Surrogate-model predictions

tetragonal Ir3Si (001) on a tetragonal BaO2 (110) substrate
functional: ML-r²SCAN+rVV10
remark: this method failed a lab check: work of separation
work of separation: 1.13 J/m^2

cubic K (100) on a cubic AlP (110) substrate
functional: ML-r²SCAN+rVV10
remark: this method failed a lab check: work of separation
work of separation: 0.7 J/m^2

hexagonal Tb (0001) on a hexagonal SrPd5 (0001) substrate
functional: ML-r²SCAN+rVV10
work of separation: 4.51 J/m^2

Fm-3m CoSi2(110) on Pm-3m Fe4N(111)
functional: ML-r²SCAN+rVV10
work of separation: 4.44 J/m^2

tetragonal Pa (110) on an orthorhombic TlF (100) substrate
functional: ML-r²SCAN+rVV10
remark: this method failed a lab check: work of separation
work of separation: 1.33 J/m^2

tetragonal RuO2 (101) on an orthorhombic AlO2H (100) substrate
functional: ML-r²SCAN+rVV10
remark: this method failed a lab check: work of separation
work of separation: 2.16 J/m^2

Pnnm Pd2B(010) on I-43m Pd16S7(110)
functional: ML-r²SCAN+rVV10
work of separation: 3.07 J/m^2

P63/mmc Be(10-11) on Pm-3m Cu3Au(110)
functional: ML-r²SCAN+rVV10
work of separation: 3.19 J/m^2

cubic SrMg (110) on an orthorhombic ThSe2 (100) substrate
functional: ML-r²SCAN+rVV10
remark: this method failed a lab check: work of separation
work of separation: 1.24 J/m^2

cubic ThN (100) on an orthorhombic NiGe (011) substrate
functional: ML-r²SCAN+rVV10
work of separation: 2.14 J/m^2

hexagonal ZrTe (11-20) on a cubic Ta (110) substrate
functional: ML-r²SCAN+rVV10
work of separation: 2.7 J/m^2

hexagonal LaZn5 (10-10) on a tetragonal AlInP2 (112) [zincblende (110)] substrate
functional: ML-r²SCAN+rVV10
remark: this method failed a lab check: work of separation
work of separation: 2.09 J/m^2

hexagonal SrPd5 (10-10) on a cubic RuAl (100) substrate
functional: ML-r²SCAN+rVV10
work of separation: 4.23 J/m^2

cubic HfRu (100) on a monoclinic Sc2Si2O7 (010) substrate
functional: ML-r²SCAN+rVV10
remark: this method failed a lab check: work of separation
work of separation: 1.81 J/m^2

P-6m2 TaN(10-10) on Cmcm ZrSi2(021)
functional: ML-r²SCAN+rVV10
work of separation: 1.34 J/m^2

cubic Ni3Si (111) on a rhombohedral In6WO12 (0001) substrate
functional: ML-r²SCAN+rVV10
remark: this method failed a lab check: work of separation
work of separation: 1.3 J/m^2

rhombohedral RbIO3 (11-20) on a tetragonal ZrSiO4 (100) substrate
functional: ML-r²SCAN+rVV10
work of separation: 0.76 J/m^2

Os(0001) on CaO(110) (rock salt structure)
functional: ML-r²SCAN+rVV10
remark: this method failed a lab check: a work of adhesion's change between two substrates
work of separation: 1.55 J/m^2

cubic LaPd3 (110) on a cubic Ni (111) substrate
functional: ML-r²SCAN+rVV10
work of separation: 3.3 J/m^2

cubic TiN (100) on a cubic Fe4N (100) substrate
functional: ML-r²SCAN+rVV10
work of separation: 3.19 J/m^2

Pnma IrGe(101) on I4/m Ga2Te5(100)
functional: ML-r²SCAN+rVV10
remark: this method failed a lab check: work of separation
work of separation: 1.06 J/m^2

I4/mcm Cr5B3(001) on P63mc ZnO(11-20)
functional: ML-r²SCAN+rVV10
remark: this method failed a lab check: work of separation
work of separation: 3.38 J/m^2

cubic Mo3Al2C (100) on a cubic NbN (100) substrate
functional: ML-r²SCAN+rVV10
work of separation: 3.8 J/m^2

hexagonal Zn (0001) on a cubic Ir2P (100) substrate
functional: ML-r²SCAN+rVV10
work of separation: 3.57 J/m^2